Estimates for ideal, clean interfaces

Task: estimate the surrogate r2SCAN+rVV10 result for a CrSBr(001)/Si₂N₂O(110) stack.
Answer: work of separation 0.3 J/m²

Q: What does surrogate r2SCAN+rVV10 give for a Zr₃AlN(001)/In(110) stack?
A: The work of separation is 2.15 J/m².

Task: estimate the surrogate r2SCAN+rVV10 result for a Ti₂N(110)/RbSmO₂(10-14) stack (remark: this method failed a lab check: work of separation).
Answer: work of separation 1.82 J/m²

Task: estimate the surrogate r2SCAN+rVV10 result for a ScSe(100)/Ru₅Si₃(010) stack.
Answer: work of separation 2.59 J/m²